Estimates from a network trained on simulations for real and hypothetical materials.

| crystal | theory | remark | work of adhesion (Wad) [J m-2] |
|---|---|---|---|
| bilayer LiAuI₄ | ML-r²SCAN+rVV10 | this method failed a lab check | 0.25 |
| bilayer BiCoTe₄ | ML-r²SCAN+rVV10 | this method failed a lab check | 0.49 |
| bilayer PtClS | ML-r²SCAN+rVV10 | this method failed a lab check | 0.31 |
| bilayer RbCTeO3F3 | ML-r²SCAN+rVV10 | this method failed a lab check | 0.24 |
| bilayer CdPb₂O₂F₂ | ML-r²SCAN+rVV10 | this method failed a lab check | 0.40 |
| bilayer ScCl₃ | ML-r²SCAN+rVV10 | this method failed a lab check | 0.16 |
| bilayer TiB₂Se₆ | ML-r²SCAN+rVV10 | this method failed a lab check | 0.30 |
| bilayer Nb₃SiS₆ | ML-r²SCAN+rVV10 | this method failed a lab check | 0.36 |
| bilayer NbCrS5 | ML-r²SCAN+rVV10 | this method failed a lab check | 0.38 |
| bilayer MnPS₄ | ML-r²SCAN+rVV10 | this method failed a lab check | 0.26 |
| bilayer 1T′-MoAs₂ | ML-r²SCAN+rVV10 | this method failed a lab check | 0.43 |
| bilayer SmOI | ML-r²SCAN+rVV10 | this method failed a lab check | 0.25 |
| bilayer TaZr₂Se₃ | ML-r²SCAN+rVV10 | this method failed a lab check | 0.46 |
| bilayer LuSe₃ | ML-r²SCAN+rVV10 | this method failed a lab check | 0.39 |
| bilayer Hf₃Se₂ | ML-r²SCAN+rVV10 | this method failed a lab check | 0.50 |
| bilayer CrAsSe₃ | ML-r²SCAN+rVV10 | this method failed a lab check | 0.31 |